About these data: all values are estimated by a machine-learned model of the named method and are neither calculated nor measured. Some random noise has been added.

[estimated r2SCAN+rVV10] The work of separation (relaxed, with the impurity staying on whichever surface gives the lower energy) for a film of Pd(001) on lithiophosphate-type Li3PO4(010) with O at a dose of 1.1e15 cm^-2 at the interface (remark: this method failed a lab check: a work of adhesion's change between two substrates) is 0.5 J/m².
Within the estimated HSE06 approximation, the pairwise binding energy for the 1NN complex of C on the N sublattice with the Re_B substitutional defect in BN (P63/mmc) (remark: all defects neutral) takes the value 1.60 eV.
This section concerns a defect pair in GaN (P63mc) with one As atom in place of a host N atom next to an interstitial Al atom, whose pair binding energy (energy of the isolated neutral defects minus that of the neutral pair) in estimated HSE06 is 0.7 eV.
Our estimated HSE06 estimate of the capture energy (drop in energy on adding one neutral interstitial to the neutral cluster) for a single N interstitial bound to a vacant site bordered by one Ga in substitutional positions in silicon is about 4.6 eV.
The estimated r2SCAN solute segregation energy (energy with the dopant at its preferred interface site less that with it in the semiconductor) for interstitial W at the plane of contact between NbGe2 and Si(111) (remark: an idealized interface) is -2.8 eV.
With estimated r2SCAN, the interface segregation energy (lowest-energy interface site minus semiconductor bulk site) for Mg substituting for Si at the TaRu/Si(111) interface (remark: an idealized interface) is -3.31 eV.
The sequential binding energy (energy with which the preformed neutral cluster holds one further neutral interstitial) obtained with estimated HSE06 for the complex formed when the Ni interstitial joins the dopant-decorated vacancy SnV in silicon is 3.1 eV.
The interstitial detachment energy (cost of moving the added interstitial far from the cluster, all species neutral) for interstitial W bound to a vacancy decorated with three Se on adjacent substitutional sites in Si (Fd-3m), according to estimated HSE06, is 1.47 eV.
Property: neutral-pair binding energy; system: the Cu-on-Ge substitution directly beside substitutional Bi on the Si site in SiGe, ordered as zinc blende (the real alloy is random); estimated HSE06 value: 1.70 eV.
The entry for silicon with the C interstitial sitting right next to a single Bi atom replacing Si (remark: all defects neutral) records the estimated HSE06 pairwise binding energy as about 0.85 eV.
The dopant segregation energy that estimated r2SCAN assigns to interstitial Co placed at the ZrPt3 (relaxed from COD 1522858)-on-Si(111) interface (remark: an idealized interface) is -2.4 eV.
If estimated r2SCAN is used for Ag(111) deposited over F at 10.1 atoms per nm² on ZrO2(111) (baddeleyite structure) (remark: not checked against measurements), the resulting relaxed work of separation is 1.2 J/m².
If estimated r2SCAN is used for Al at an interstitial site in the interfacial region of Lu3Si5/Ge(110) (remark: an idealized interface), the resulting interfacial segregation energy is -2.46 eV.
For Ge (Fd-3m) containing the Ru_i defect attached to a vacancy with four B on neighbouring lattice sites, the interstitial binding energy (relative to the existing neutral cluster and a distant neutral interstitial, positive if bound) at the estimated HSE06 level of theory is about 4.0 eV.
Here the interfacial work of separation (both surfaces relaxed, impurity retained by the one that binds it more strongly) for Cu(111) on SrO-ended cubic perovskite-type SrTiO3(001) with 9.2 atoms of F per square nanometre trapped beneath the film (remark: this method failed a lab check: a work of adhesion's change between two substrates) is given by estimated r2SCAN+rVV10 as 1.35 J/m2.
Within the estimated r2SCAN approximation, the relaxed work of adhesion for a layer of Pt(001) on a substrate of antifluorite-type Li2O(110) with S at a coverage of 0.17 ML sandwiched between them (remark: not checked against measurements) takes the value 1.01 J/m2.
Checked the estimated HSE06 cluster binding energy (isolated neutral vacancy and dopants minus the neutral cluster) for the vacancy-centred As3SeV cluster in Si and got 8.2 eV.
